Surrogate-model predictions

## monoclinic HfO2, nitrogen–copper defect pair (N(i)–Cu(i))
ML-estimated DFT-HSE06 results
remark: shallow levels aren't counted
(3+/2+) charge transition level below the CBM: 3.79 eV